Rough figures, taken from calculations and perturbed at random

Crystal	Space group	Case	Theory	Remark	Result
wurtzite GaN	-	nearest-neighbor pair of a Zn atom occupying a Ga site and a C atom occupying a N site	approximate HSE06	-	transition level above valence band (+4/-1) 0.41 eV
zincite (ZnO)	-	1NN complex of the S_O substitutional defect with a single O vacancy	approximate HSE06	-	defect-pair binding energy for S_O(0) + v_O(+2) → S_O–v_O(+2) 0.1 eV
germanium	-	1NN complex of a single As atom replacing Ge with the Bi-on-Ge substitution	approximate HSE06	-	pair binding energy at total charge +2 -0.61 eV
HfZrO4	Pc	N-on-O substitution immediately neighbouring Y on the Hf sublattice, an ordered alloy	approximate HSE06	-	association energy for N_O(-1) + Y_Hf(-1) → N_O–Y_Hf(-2) -0.86 eV
monoclinic HfO2	P21/c	C_O-Sr_Hf complex	approximate HSE06	the host may rearrange around Sr_Hf(0)	neutral complex dissociation energy 5.69 eV
LaAlO3	-	Au on interstitial sites in the -1 charge state, rhombohedral	approximate r2SCAN	-	migration barrier (within the (1 -1 2) plane) 0.9 eV
hafnon, HfSiO4	-	diffusing As interstitials, q = -1	approximate HSE06	-	migration enthalpy (along [0 0 1]) 0.84 eV
wurtzite AlN	P63mc	Ca on Al's site next to Zr on Al's site	approximate HSE06	-	charge-conserving binding energy for Ca_Al(+1) + Zr_Al(+1) → Ca_Al–Zr_Al(+2) -0.08 eV